Estimated by a model fitted to DFT

Q: What does surrogate hybrid DFT (HSE06) give for C on Al's site next to interstitial F in α-Al2O3 (R-3c) (remark: shallow levels aren't counted)?
A: The (2+/+) charge transition level below the CBM is 7.34 eV.